compound	space group	theory	estimated least direct gap [eV]
tetragonal AcAsO4	I4_1/a	ML-GW (G0W0 from r2SCAN)	7.24